Task: estimate the ML-HSE06 result for Ag2IrRh3 in P-3m1.
Answer: estimated band-gap energy 0.0 eV

Task: estimate the ML-HSE06 result for S2WZr in Cmce.
Answer: estimated band-gap energy 0.0 eV

Q: What does ML-HSE06 give for CsLuZnTe3 in Cmcm?
A: The estimated band-gap energy is 2.1 eV.

Task: estimate the ML-HSE06 result for C10H24Cl4CuN4S2 in P-1.
Answer: estimated band-gap energy 2.8 eV

Task: estimate the ML-DD-RSH-CAM with spin-orbit coupling result for Ac2GdO6Sc in Amm2.
Answer: estimated band-gap energy 6.3 eV

Q: What does ML-DD-r2SCANH with spin-orbit coupling give for CaSiTeO6 in P312?
A: The estimated band-gap energy is 7.3 eV.

Task: estimate the ML-HSE06 result for AgCuF8Pd2 in P-1.
Answer: estimated band-gap energy 0.8 eV

Task: estimate the ML-HSE06 result for BaIr2In2 in I4/mmm.
Answer: estimated band-gap energy 0.0 eV

Task: estimate the ML-HSE06 result for Ca2NaO10Rb in Pbcn.
Answer: estimated band-gap energy 2.9 eV

Task: estimate the ML-HSE06 result for C20H11Br2NZn2 in P-1.
Answer: estimated band-gap energy 2.5 eV

Q: What does ML-HSE06 give for CaCl6Mg2 in Pbcn?
A: The estimated band-gap energy is 6.8 eV.

Task: estimate the ML-HSE06 result for B2Be7C3 in R3m.
Answer: estimated band-gap energy 0.5 eV